Rough figures, taken from calculations and perturbed at random

* α-germanium, Ga_Ge–N_Ge: approximate hybrid DFT (HSE06) transition level ε(-/2-) measured from the VBM 1.23 eV
* monoclinic zirconia, C_O–Ga_Zr: approximate hybrid DFT (HSE06) transition level ε(3+/2+) measured from the VBM 3.48 eV
* monoclinic HfO2 in P21/c, Sc on Hf's site next to interstitial Cu: approximate hybrid DFT (HSE06) transition level ε(0/2-) measured from the VBM 5.14 eV
* wurtzite AlN in P63mc, C on N's site next to C on N's site: approximate hybrid DFT (HSE06) (remark: C_N–C_N(+4) may not be converged; C_N–C_N(+3) may not be converged) transition level ε(4+/3+) measured from the VBM 0.77 eV
* ordered Hf0.5Zr0.5O2 in Pc, no. 7, C_O, ordered alloy structure: approximate hybrid DFT (HSE06) transition level ε(3+/2+) measured from the VBM 3.31 eV
* wurtzite GaN in P63mc, interstitial H next to interstitial H: approximate hybrid DFT (HSE06) transition level ε(2+/0) measured from the VBM 1.7 eV
* low quartz (silica), C_O–Ga_Si: approximate hybrid DFT (HSE06) (remark: C_O–Ga_Si(+1) has rearranged away from the named sites; C_O–Ga_Si can rearrange into a lower defect) transition level ε(+/0) measured from the VBM 3.88 eV
* HfSiO4 (hafnium silicate) in I41/amd, no. 141, P_Si: approximate hybrid DFT (HSE06) (remark: some electrons of P_Si(-3) may be the host's own; some electrons of P_Si(-5) may be the host's own; P_Si(-5) may not be converged) transition level ε(3-/5-) measured from the VBM 6.89 eV